formula	method	remark	result
In0.25Al0.75Sb0.25P0.75/GaAs0.875Sb0.125 heterojunction grown on GaAs(110)	ML-HSE06 + spin-orbit coupling	this method failed a lab check	valence band offset of In0.25Al0.75Sb0.25P0.75 with respect to GaAs0.875Sb0.125 -0.50 eV
CdTe/Cd0.8125Mg0.1875Se heterojunction grown on CdTe(110)	ML-HSE06 + spin-orbit coupling	this method failed a lab check	valence band offset of CdTe with respect to Cd0.8125Mg0.1875Se 0.59 eV
Cd0.625Mg0.375Te/Hg0.6875Mg0.3125Te heterojunction grown on CdTe(001)	ML-HSE06 + spin-orbit coupling	this method failed a lab check	valence band offset of Cd0.625Mg0.375Te with respect to Hg0.6875Mg0.3125Te -0.39 eV
In0.1875Al0.8125P/Al0.1875Ga0.8125As0.3125P0.6875 on AlP(001)	ML-HSE06 + spin-orbit coupling	this method failed a lab check	valence band offset of In0.1875Al0.8125P with respect to Al0.1875Ga0.8125As0.3125P0.6875 -0.52 eV
In0.5625Ga0.4375As0.1875Sb0.8125/Al0.625Ga0.375As0.6875Sb0.3125 on AlSb(001)	ML-HSE06 + spin-orbit coupling	this method failed a lab check	valence band offset of In0.5625Ga0.4375As0.1875Sb0.8125 with respect to Al0.625Ga0.375As0.6875Sb0.3125 0.37 eV
In0.5625Ga0.4375As/In0.25Al0.5625Ga0.1875As heterojunction grown on GaAs(001)	ML-HSE06 + spin-orbit coupling	this method failed a lab check	valence band offset of In0.5625Ga0.4375As with respect to In0.25Al0.5625Ga0.1875As 0.41 eV
GaAs/Zn0.75Mg0.25S0.1875Se0.8125 heterojunction grown on GaAs0.625P0.375(110)	ML-HSE06 + spin-orbit coupling	this method failed a lab check	valence band offset of GaAs with respect to Zn0.75Mg0.25S0.1875Se0.8125 1.28 eV
In0.8125Al0.1875As/In0.4375Al0.5625As0.5625Sb0.4375 heterojunction grown on InAs(001)	ML-HSE06 + spin-orbit coupling	this method failed a lab check	valence band offset of In0.8125Al0.1875As with respect to In0.4375Al0.5625As0.5625Sb0.4375 -0.15 eV
Hg0.125Mg0.875S/MgS0.875Te0.125 heterojunction grown on In0.5Ga0.5P(110)	ML-HSE06 + spin-orbit coupling	this method failed a lab check	valence band offset of Hg0.125Mg0.875S with respect to MgS0.875Te0.125 -0.61 eV
Mg0.375Cd0.125Zn0.5O/Mg0.0625Zn0.9375O on AlN(0001)	ML-HSE06 + spin-orbit coupling	this method failed a lab check	valence band offset of Mg0.375Cd0.125Zn0.5O with respect to Mg0.0625Zn0.9375O -0.28 eV
CdSe/GaAs0.75Sb0.25 heterojunction grown on InP(001)	ML-HSE06 + spin-orbit coupling	this method failed a lab check	valence band offset of CdSe with respect to GaAs0.75Sb0.25 -1.03 eV
ZnS0.375Te0.625/In0.6875Al0.1875Ga0.125P heterojunction grown on InP(001)	ML-HSE06 + spin-orbit coupling	this method failed a lab check	valence band offset of ZnS0.375Te0.625 with respect to In0.6875Al0.1875Ga0.125P 0.19 eV
AlAs0.5625P0.4375/In0.125Al0.875As heterojunction grown on GaAs(001)	ML-HSE06 + spin-orbit coupling	this method failed a lab check	valence band offset of AlAs0.5625P0.4375 with respect to In0.125Al0.875As -0.29 eV
Si0.09375Ge0.90625/Al0.4375Ga0.5625As heterojunction grown on GaAs(001)	ML-HSE06 + spin-orbit coupling	this method failed a lab check	valence band offset of Si0.09375Ge0.90625 with respect to Al0.4375Ga0.5625As 0.79 eV
GaAs/MgS0.9375Se0.0625 heterojunction grown on Ge(001)	ML-HSE06 + spin-orbit coupling	this method failed a lab check	valence band offset of GaAs with respect to MgS0.9375Se0.0625 2.39 eV
ZnO/In0.1875Al0.8125N heterojunction grown on In0.3125Ga0.6875N(0001)	ML-HSE06 + spin-orbit coupling	this method failed a lab check	valence band offset of ZnO with respect to In0.1875Al0.8125N 0.28 eV
CdSe/Hg0.25Zn0.25Cd0.1875Mg0.3125Se heterojunction grown on InP(001)	ML-HSE06 + spin-orbit coupling	this method failed a lab check	valence band offset of CdSe with respect to Hg0.25Zn0.25Cd0.1875Mg0.3125Se 0.12 eV
In0.1875Al0.8125Sb/In0.5625Al0.4375As0.5P0.5 heterojunction grown on GaSb(110)	ML-HSE06 + spin-orbit coupling	this method failed a lab check	valence band offset of In0.1875Al0.8125Sb with respect to In0.5625Al0.4375As0.5P0.5 0.60 eV
In0.5625Ga0.4375As/In0.125Ga0.875As heterojunction grown on InP(001)	ML-HSE06 + spin-orbit coupling	this method failed a lab check	valence band offset of In0.5625Ga0.4375As with respect to In0.125Ga0.875As -0.12 eV
Al0.875Ga0.125As/In0.375Al0.625P heterojunction grown on GaAs(001)	ML-HSE06 + spin-orbit coupling	this method failed a lab check	valence band offset of Al0.875Ga0.125As with respect to In0.375Al0.625P 0.33 eV
In0.0625Al0.9375P/ZnSe heterojunction grown on GaAs(001)	ML-HSE06 + spin-orbit coupling	this method failed a lab check	valence band offset of In0.0625Al0.9375P with respect to ZnSe 0.10 eV
Al0.875Ga0.125Sb/GaSb heterojunction grown on InAs(001)	ML-HSE06 + spin-orbit coupling	this method failed a lab check	valence band offset of Al0.875Ga0.125Sb with respect to GaSb -0.39 eV
Al0.8125Ga0.1875As0.0625Sb0.9375/In0.1875Al0.8125As0.6875Sb0.3125 heterojunction grown on In0.6875Ga0.3125P(001)	ML-HSE06 + spin-orbit coupling	this method failed a lab check	valence band offset of Al0.8125Ga0.1875As0.0625Sb0.9375 with respect to In0.1875Al0.8125As0.6875Sb0.3125 0.59 eV
MgS0.3125Te0.6875/Hg0.3125Cd0.6875Se0.125Te0.875 on CdTe(001)	ML-HSE06 + spin-orbit coupling	this method failed a lab check	valence band offset of MgS0.3125Te0.6875 with respect to Hg0.3125Cd0.6875Se0.125Te0.875 -0.67 eV